Output of a DFT surrogate for possibly hypothetical materials.

When monoclinic Ra$_{2}$ZnSbN (P2$_{1}$/m) (for T = 300 K) is calculated with ML-r2SCAN+rVV10, the frequency below which heat is carried (50%) is 33.6 cm-1.

When tetragonal Be$_{2}$Zn$_{6}$TeSe$_{4}$S$_{3}$ (I$\bar{4}$2d) (for T = 300 K) is calculated with ML-r2SCAN+rVV10, the frequency below which heat is carried (50%) is 41.9 cm-1.

We ran ML-r2SCAN+U on trigonal HfCoTeO$_{6}$ (P312) (for T = 300 K) and found that its frequency below which heat is carried (50%) is 67.9 cm-1.

When cubic CTe (Fm$\bar{3}$m) (for T = 300 K) is calculated with ML-r²SCAN, the frequency below which heat is carried (50%) is 79.9 cm-1.

When NaSi2N3 (Cmc21) (at 300 K) is calculated with ML-r²SCAN, the frequency below which heat is carried (50%) is 110 cm-1.

When orthorhombic Sr$_{2}$AsO$_{4}$Br (Pbcm) (for T = 300 K) is calculated with ML-r²SCAN, the frequency below which heat is carried (50%) is 50.1 cm-1.

When tetragonal SnCrSbO$_{6}$ (P4$_{2}$nm) (for T = 300 K) is calculated with ML-r2SCAN+U, the frequency below which heat is carried (50%) is 89.1 cm-1.

We ran ML-r2SCAN+rVV10 on orthorhombic BiCaO$_{2}$F (Pnna) (for T = 300 K) and found that its frequency below which heat is carried (50%) is 44.0 cm-1.

We ran ML-r²SCAN on triclinic Cs$_{2}$Li$_{2}$HfO$_{4}$ (P$\bar{1}$) (for T = 300 K) and found that its frequency below which heat is carried (50%) is 31.2 cm-1.

We ran ML-r²SCAN on tetragonal H$_{4}$SiO$_{4}$ (P4$_{2}$/n) (for T = 300 K) and found that its frequency below which heat is carried (50%) is 64.4 cm-1.

When Ba2CaO3 (Fddd) (at 300 K) is calculated with ML-r²SCAN, the frequency below which heat is carried (50%) is 43.5 cm-1.

We ran ML-r²SCAN on Ca6YAl(BO3)6 (R-3) (at 300 K) and found that its frequency below which heat is carried (50%) is 68.9 cm-1.

We ran ML-r2SCAN+rVV10 on rhombohedral PbSeS$_{3}$ (R3) (for T = 300 K) and found that its frequency below which heat is carried (50%) is 23.8 cm-1.

We ran ML-r2SCAN+rVV10 on monoclinic BGeS$_{3}$ (C2/m) (for T = 300 K) and found that its frequency below which heat is carried (50%) is 61.3 cm-1.

We ran ML-r²SCAN on rhombohedral Ca$_{3}$SO$_{6}$ (R$\bar{3}$) (for T = 300 K) and found that its frequency below which heat is carried (50%) is 79.9 cm-1.

We ran ML-r2SCAN+rVV10 on rhombohedral K$_{6}$BiSbBr$_{12}$ (R3) (for T = 300 K) and found that its frequency below which heat is carried (50%) is 18.6 cm-1.